Neural-network predictions for real and hypothetical materials (not simulated directly):

1. ZrO2-La2O3 glass (molar ratio 71:29): ML-r²SCAN (remark: a learned potential made the glass) static dielectric constant 24.7
2. stack of two Pd5AlI2 monolayers: ML-r2SCAN+rVV10 (remark: this method failed a lab check) work of separation 0.385 J/m²
3. tetragonal Ag2AsNiSe4 in I-4: ML-HSE06 estimated band gap 0.07 eV
4. monoclinic O11Te3V2 in P2_1/c: ML-r2SCANh (remark: without LO-TO splitting) top optical phonon 966 cm-1